Machine-learning estimates, not calculations

We ran surrogate HSE06 on the complex formed by a substitutional Re impurity at the Mo site and a substitutional Ta impurity at the Mo site in 2H-molybdenum(IV) sulfide (#194) and found that its E$_{bind}$ (positive means attraction) for neutral pair from neutral constituents is 1.37 eV.
We ran estimated HSE06 on the complex formed by a substitutional S impurity at the O site and a substitutional S impurity at the O site in cubic yttrium(III) oxide and found that its E$_{bind}$ (positive means attraction) for neutral pair from neutral constituents is 0.3 eV.
When the complex formed by interstitial Cu and interstitial Na in elemental silicon is calculated with ML-HSE06, the E$_{bind}$ (positive means attraction) for neutral pair from neutral constituents is 0.37 eV.
We ran ML-HSE06 on the complex formed by a substitutional C impurity at the O site and a substitutional Si impurity at the Zn site in zinc(II) oxide and found that its E$_{bind}$ (positive means attraction) for C$_{\mathrm{O}}^{-1}$ + Si$_{\mathrm{Zn}}^{+2}$ + e⁻ → (C$_{\mathrm{O}}$–Si$_{\mathrm{Zn}}$)$^{0}$ is 1.73 eV.